Predictions of a model fitted to DFT for possibly hypothetical materials (not calculations):

[ML-r2SCAN meta-GGA] Sc2OC (R-3m): average sound velocity = 6.3 km s⁻¹
[ML-r2SCAN+U+rVV10] Rb12Mn8CuCl33 (P-1): predicted Eg^SOC = 0.1 eV
[ML-r2SCAN shifted to the HSE06 gap] SrZnNpO6 (P-31c, trigonal): predicted offset of the absorption onset above the band gap = 0.09 eV
[ML-r2SCAN meta-GGA] Nb2O5 (P2/m, monoclinic), temp. 300 K: median group velocity vg of the heat carriers = 3.3 km s⁻¹
[ML-r2SCAN meta-GGA] Ba2PAu4Zn3 (P-4m2, tetragonal): absorption cross section per particle volume (C_abs/V) for a small sphere immersed in water, 700 to 1350 nm = 5.0 μm²/μm³
[ML-r2SCAN with HSE06 band edges] Ti3NbGePO13 (Cc, monoclinic), H interstitial (H(i)), at the defect's most favorable μ limit (remark: further charges may be stable): E_f(q = -1, EF = E_VBM) = 5.3 eV
[ML-r2SCAN meta-GGA] Ta6Ti3Sn2Sb4Rh3 (I-42d, tetragonal): thin-film piezo coefficient e31f (max.) = 0.7 C/m2
[ML-r2SCAN meta-GGA] RhNi5Al2 (I4/mmm): elastic tensor component C66 = 126 GPa
[ML-r2SCAN+rVV10 with HSE06 band edges] film of As2O5 (101) [P2_12_12_1] on GeSe (100) [Pnma]: Ec(As2O5) - Ec(GeSe) = -0.6 eV
[ML-r2SCAN meta-GGA] BaFe4BiP2 (P4/mmm, tetragonal): localised surface plasmon Q factor (−ε1/ε2) for 633 nm light = 0.1
[ML-r2SCAN+rVV10] Mg2TiSe4 (I-42m, tetragonal): spacing of the two lowest CBs = 0.1 eV
[ML-r2SCAN meta-GGA] ScNbZn4 (F-43m): mass per unit volume = 7.1 g/cm^3